| crystal | space group | theory | energy separation between the two lowest conduction bands [eV] |
|---|---|---|---|
| Ag₃Li₂RbAs₂ | R-3m, rhombohedral | ML-r2SCAN+rVV10 | 0.90 |
| In₂MgCu₂S₅ | Cm, monoclinic | ML-r²SCAN | 1.30 |
| CsNa3PbO4 | P-1 | ML-r²SCAN | 1.32 |
| (C₆H₁₀O₂)Cl₂ | P-1, triclinic | ML-r2SCAN+rVV10 | 0.10 |
| MnHgSn₂S₄ | I-42m, tetragonal | ML-r²SCAN | 0.91 |
| TiCeCa₆SrO₁₁ | R3, rhombohedral | ML-r²SCAN | 0.07 |
| Hg₂MgS₃ | Imm2, orthorhombic | ML-r2SCAN+rVV10 | 2.50 |
| RbH₂Cl₃ | C2/c, monoclinic | ML-r²SCAN | 0.94 |
| K₂BrF | R-3m, rhombohedral | ML-r2SCAN+rVV10 | 2.59 |
| KAsSeTe | Cc, monoclinic | ML-r2SCAN+rVV10 | 0.40 |
| Cr₂K₃Te₁₄Se₉O₄₁ | C2, monoclinic | ML-r²SCAN | 0.13 |
| SbIrO₃ | R3c, rhombohedral | ML-r²SCAN | 0.34 |